Values estimated by a neural network for possibly hypothetical materials (not first-principles results):

Calculations on the (112) surface of TlGaSiTe₄ in No. 82 with ML-r²SCAN+rVV10 yield a surface formation energy of 0.4 J/m².
Calculations on Fm-3m PbTe(100) on P21/c La2SiO5(100) with ML-r²SCAN+rVV10 with HSE06 band edges yield a valence band offset Ev(film) − Ev(substrate) of 2.7 eV.
Calculations on Sr₆Zn₅Co₂CuNi₁₀ in No. 200 with ML-r²SCAN yield a G of 33 GPa.
With ML-HSE06, we obtain for Rb₄U₅O₁₆Cl₂ in No. 14 a high-frequency dielectric constant of 3.3.
With ML-r²SCAN+rVV10, we obtain for ML GaSe contacted by Ru (101̄1) a work of separation without relaxation of 1.2 J/m².
Calculations on the Sc₃RuC₄–Cd₂SeTe (001) interface with ML-r²SCAN yield an energy per unit interface area of -0.8 J/m².
Calculations on β-Al0.5Ga1.5O3/β-Al0.25In0.25Ga1.5O3 on β-Al0.75Ga1.25O3(010) with an ML model of a dielectric-dependent hybrid with spin–orbit coupling (remark: this method failed a lab check) yield a valence band offset Ev(first layer) − Ev(second layer) of 0.0 eV.
Calculations on Zn₃Ni on an a-SiO₂ substrate with ML-r²SCAN (remark: a learned potential made the glass; this method failed a lab check) yield a WF_eff of 3.9 eV.
Calculations on Br on S's site in In2S3 in I41/amd with ML-r²SCAN with HSE06 band edges (remark: further charges may be stable) yield a (0/+1) level relative to the valence band maximum of 1.8 eV.
With ML-r²SCAN, we obtain for Li2Ir3B6 in Cmmm a G of 99 GPa.
With ML-r²SCAN+rVV10, we obtain for SiNaBYOxNy glass (Si:Na:B:Y = 40:28:22:10, O:N = 61:39) (remark: a learned potential made the glass) a modulus of elasticity of 78 GPa.
With ML-r²SCANh, we obtain for a neutral O vacancy (VO) in MgFeMoO₄ in No. 91 (O-rich limit) an energy of formation of 5.2 eV.
Calculations on (SbH₄)₂Be₂NiF₈·6H₂O in No. 14 with ML-r²SCAN+U+rVV10 yield a hole effective mass mp* of 11 m_0.
Calculations on YRuGeH in No. 129 with ML-r²SCAN yield an E_form of -0.8 eV per atom.
With ML-r²SCAN+rVV10 with HSE06 band edges, we obtain for Fm-3m MgO(100) on I4/mmm Ba4Sb2O(001) a valence band offset Ev(film) − Ev(substrate) of -3.0 eV.
Calculations on the Cd₀.₈₁₂₅Hg₀.₁₈₇₅S/Ge₀.₅₉₃₇₅Si₀.₄₀₆₂₅ heterojunction, strained to Si₀.₇₅Ge₀.₂₅ (001) with ML-HSE06 with spin–orbit coupling (remark: this method failed a lab check) yield a valence band offset Ev(first layer) − Ev(second layer) of -1.3 eV.
Calculations on ML SnSe₂ contacted by CoSi₂ (111) with ML-r²SCAN+rVV10 yield a work of separation without relaxation of 1.2 J/m².
With ML-HSE06 with spin–orbit coupling, we obtain for the Al₀.₃₁₂₅In₀.₆₈₇₅As/Ga₀.₅In₀.₅As heterojunction, strained to GaAs (001) (remark: this method failed a lab check) a valence band offset Ev(first layer) − Ev(second layer) of -0.1 eV.
Calculations on amorphous Si59Hf41 oxynitride with 50% N with ML-r²SCAN with HSE06's shift (remark: a learned potential made the glass; this method failed a lab check) yield a predicted Eg (Tauc) of 4.0 eV.
Calculations on CaBa₂Zn(CN₂)₄ in No. 5 with ML-r²SCAN yield a static relative permittivity of 11.
With ML-r²SCAN, we obtain for a pair of Ba_Na and Na_Ba antisite defects in Na₂Ba₂UO₂S₄ in No. 2 (charge: 0) a formation energy of a close antisite pair of 0.8 eV.
Calculations on Nb₅Ga₃P in No. 193 with ML-r²SCAN yield a predicted E_gap of 0.0 eV.
Calculations on MgTa₃O₈ in No. 45 with ML-r²SCAN+U and HSE06 yield a static relative permittivity of 32.
Calculations on Si₀.₆₂La₀.₂₂Sc₀.₁₁Mg₀.₀₅O₁.₇₈₅ glass with ML-HSE06 (remark: a learned potential made the glass) yield a predicted band gap (tail states included) of 5.8 eV.
With ML-r²SCAN+rVV10, we obtain for R-3m CdCN2(01-12) on P4mm BaTiO3(210) (remark: this method failed a lab check) a work per unit area to separate the interface into two free surfaces of 1.2 J/m².
Calculations on Al vacancy migration in CuAuAl₂S₄ in No. 121 (ion charge: 2, path: the easiest) with ML-r²SCAN+rVV10 on a learned potential's paths yield a diffusion energy barrier of 1.1 eV.
Calculations on a Ba vacancy (VBa) in BaSrCu₂S₃ in No. 47 (in the growth limit that most favours this defect) with ML-r²SCAN+rVV10 with HSE06 band edges (remark: further charges may be stable) yield a formation energy for EF in the middle of the band gap of 0.0 eV.
Calculations on CaAl₂Te₄ in No. 66 with ML-r²SCAN+rVV10 yield an average LTC at 300 K excluding isotope scattering, from r2SCAN Boltzmann transport calculations of 1.5 W/m-K.
Calculations on CuMgV₂O₆ in No. 38 with ML-r²SCAN+U yield a G of 37 GPa.
Calculations on Ca4MgTe5 in I4/mmm (at 300 K) with ML-r²SCAN+rVV10 yield a phonon thermal conductivity of the isotopically pure crystal of 4 W/m-K.
Calculations on the β-AlGaO₃/β-Ga₁.₇₅In₀.₂₅O₃ heterojunction, strained to β-Al₀.₅In₀.₂₅Ga₁.₂₅O₃ (001) with an ML model of a dielectric-dependent hybrid with spin–orbit coupling (remark: this method failed a lab check) yield a valence band offset Ev(first layer) − Ev(second layer) of -0.1 eV.
Calculations on Fe₄GeCu₃ in No. 25 with ML-r²SCAN yield a G of 58 GPa.